Machine-learning estimates, not calculations

Er (10$\bar{1}$0) (P6$_3$/mmc) deposited on BaMoO$_3$ (110) (Pm$\bar{3}$m) / surrogate r2SCAN+rVV10 / work of separation 3.2 J/m²
AgBr (110) (Fm$\bar{3}$m) deposited on TiCoSb (110) (F$\bar{4}$3m) / surrogate r2SCAN+rVV10 / work of separation 1.62 J/m²
Li (100) (Im$\bar{3}$m) deposited on TbHg (111) (Pm$\bar{3}$m) / surrogate r2SCAN+rVV10 / work of separation 1.52 J/m²
Pm-3m BaSnO3(100) on Fm-3m KH(100) / surrogate r2SCAN+rVV10 / work of separation 2.03 J/m²
B$_6$O (01$\bar{1}$2) (R$\bar{3}$m) deposited on BiOF (001) (P4/nmm) / surrogate r2SCAN+rVV10 / work of separation 1.84 J/m²
Ti$_6$Ge$_5$ (011) (Ibam) deposited on Sr$_2$NBr (10$\bar{1}$4) (R$\bar{3}$m) / surrogate r2SCAN+rVV10 (remark: this method failed a lab check: work of separation) / work of separation 1.38 J/m²
ZrB$_2$ (0001) (P6/mmm) deposited on CsICl$_2$ (10$\bar{1}$1) (R$\bar{3}$m) / surrogate r2SCAN+rVV10 (remark: this method failed a lab check: work of separation) / work of separation 2.68 J/m²
BaNbO$_3$ (100) (Pm$\bar{3}$m) deposited on BaTiO$_3$ (100) (P4mm) / surrogate r2SCAN+rVV10 (remark: this method failed a lab check: work of separation) / work of separation 3.06 J/m²
W$_5$Si$_3$ (110) (I4/mcm) deposited on Ni$_3$B (010) (Pnma) / surrogate r2SCAN+rVV10 / work of separation 5.56 J/m²
K$_3$OI (110) (Pm$\bar{3}$m) deposited on ZrO$_2$ (100) (P4$_2$/nmc) / surrogate r2SCAN+rVV10 / work of separation 0.38 J/m²
ZrTe$_3$ (10$\bar{1}$) (P2$_1$/m) deposited on TiSi$_2$ (111) (Fddd) / surrogate r2SCAN+rVV10 / work of separation 0.84 J/m²
Rh(111) on CaSnO3(001) (orthorhombic perovskite structure) / surrogate r2SCAN+rVV10 (remark: this method failed a lab check: a work of adhesion's change between two substrates) / work of separation 1.97 J/m²